Estimates, from a fitted model

ML-estimated Debye temperature [K]
Co15Ag2S15: 363
Zr3AlON: 457
SrIn5Ir: 217
NdHf10TiGe9: 328
La0.3Sr0.7Pd3P: 234
Ru5Ge6: 394
Sr2Cr0.9Re1.1O6 (Fm-3m): 461
CuRh2Se3.7Te0.3 (Fd-3m): 195
Hf0.07Nb0.93: 255
CaMg2P2: 470
NbRh2C2 (Cc): 424
Ni2GeP: 381
NdCo4P12: 596
Sc2Au2In: 241
Sc5C4O2: 670
Bi0.94Sn0.06: 116